Crystal & Space group & Case & Method & Remark & Acceptor level (0/-1) above Ev [eV] \\
\hline
Na2MgMn2O6 & C2/m, no. 12 & Na_Mg center & ML-r2SCAN with HSE06 band edges & further charges may be stable & 1.08 \\
C10H14Cu2Br2N4Se2 & P2_1/c, no. 14 & V_Br center & ML-r2SCAN+rVV10 with HSE06 band edges & further charges may be stable & 2.64 \\
CaB4S7 & Pmn2_1, no. 31 & Li_Ca center & ML-DFT-HSE06 & further charges may be stable & 0.38 \\
Si6Br4Cl6O7 & P21/m & Pb on Si's site & ML-DFT-HSE06 & further charges may be stable & 2.45 \\
silver(I) tetrafluoroborate (AgBF4) & I-4, no. 82 & F_i center & ML-r2SCAN with HSE06 band edges & further charges may be stable & 1.97 \\
Ca2ZrSi4O12 & P2_1/m, no. 11 & V_Zr center & ML-r2SCAN with HSE06 band edges & further charges may be stable & 1.90 \\
kesterite Ag2ZnSiS4 & - & Be_Zn center & ML-DFT-HSE06 & further charges may be stable & 2.91 \\
AgCd2GaSe4 & I-42m & Mg on Ga's site & ML-r2SCAN+rVV10 with HSE06 band edges & further charges may be stable & 0.08 \\
SrRh2Se4 & P-6, no. 174 & Fe_Sr center & ML-DFT-HSE06 & further charges may be stable & 0.99 \\
silver gallium oxide (AgGaO2) & R-3m, no. 166 & O_i center & ML-r2SCAN with HSE06 band edges & further charges may be stable & 1.78 \\
wadeite (K2ZrSi3O9) & - & Nb_Zr center & ML-r2SCAN with HSE06 band edges & further charges may be stable & 5.61 \\
Ba7Bi4O & C2/m, no. 12 & H_i center & ML-DFT-HSE06 & further charges may be stable & 0.95 \\